The following values are all machine-learning estimates of the named functional's results, rather than calculations or measurements. Some random noise has been added.

Here the relaxed adhesion energy (work per area to split the interface, minimized over which surface keeps the impurity) for Ag(001) on α-cristobalite-type SiO2(111) with S at a dose of 3.8e14 cm^-2 where the two meet (remark: not checked against measurements) is given by ML-r2SCAN as 0.2 J/m2.
At the ML-r2SCAN level, the impurity-modified work of separation for a film of Sb(0001) on anti-CdI2-type Ta2C(01-11) with a sheet density of 8.2e14 Cl atoms per cm² at the interface (remark: not checked against measurements) is 0.0 J/m2.
Property: work of separation after relaxation; system: Au(111) on RuO2(100) (rutile structure) with Zr at 10.3 atoms per nm² between them (remark: this method has passed no lab check, and failed one on pairs that react); ML-r2SCAN+rVV10 value: 1.89 J/m².
In the ML-r2SCAN description of a layer of Al(001) on a substrate of Al2O3(0001) (corundum structure) with S at an areal density of 12.3 nm^-2 sandwiched between them (remark: not checked against measurements), the relaxed work of separation (impurity left on the energetically preferred surface) is 0.95 J/m2.
Result for W(110)/polar orthorhombic hafnia-type ZrO2(110) with 8.1e14 atoms/cm² of O between film and substrate (remark: not checked against measurements), ML-r2SCAN level, separation energy per unit area (after relaxation, impurity kept on the side that minimizes the energy): 1.2 J/m².
The short answer is that the ML-r2SCAN relaxed separation energy per unit area for the Pb(111)/RuB2(110) (ruthenium diboride structure) interface after the addition of 1.4e15 atoms/cm² of H (remark: not checked against measurements) is 0.14 J/m².
System: the Ti(0001)-on-SnO2(110) (rutile structure) interface carrying Si at a coverage of 1/2 ML (remark: not checked against measurements); functional: ML-r2SCAN; work of separation (relaxed, with the impurity staying on whichever surface gives the lower energy): about 3.27 J/m2.
Result for the Ag(001)/HfO2(210) (polar orthorhombic hafnia structure) boundary decorated with 7.0e14 atoms/cm² of Al (remark: this method failed a lab check: a work of adhesion's change between two substrates), ML-r2SCAN+rVV10 level, relaxed work of separation: about 1.81 J/m².
The separation energy per unit area (after relaxation, impurity kept on the side that minimizes the energy) obtained with ML-r2SCAN for Mo(110) bonded to ZrC(110) (rock salt structure) with O at a dose of 9.6e14 cm^-2 in between (remark: not checked against measurements) is about 2.7 J/m².
ML-r2SCAN work of separation for NiAl(110) on Ta-ended CuAl2-type Ta2B(001) with 3.7e14 O atoms per square centimetre trapped beneath the film (remark: not checked against measurements): about 2.0 J/m².
The interfacial work of separation for the Ag(111)/rhombohedral MoB2-type MoB2(01-12) stack with B at a dose of 1.0e15 cm^-2 between the layers (remark: not checked against measurements), according to ML-r2SCAN, is 1.3 J/m2.
With exchange and correlation described by ML-r2SCAN+rVV10, the interfacial work of separation (both surfaces relaxed, impurity retained by the one that binds it more strongly) for Ga(010) on Nb2O5(111) (B-type pentoxide structure) with F at a dose of 5.0e14 cm^-2 between them (remark: this method failed a lab check: a work of adhesion's change between two substrates) is 1.1 J/m².
For the TiAl(101)/Al-ended Ti2AlN(0001) (211 MAX structure) interface with 12.1 Al atoms per square nanometre (remark: this method has passed no lab check, and failed one on pairs that react), the ML-r2SCAN+rVV10 relaxed adhesion energy (work per area to split the interface, minimized over which surface keeps the impurity) is 2.34 J/m².
System: the Cu(001)/rock salt-type TiN(001) interface after the addition of an amount of Cr equivalent to 0.62 ML (remark: not checked against measurements); functional: ML-r2SCAN; relaxed adhesion energy (work per area to split the interface, minimized over which surface keeps the impurity): about 2.32 J/m2.
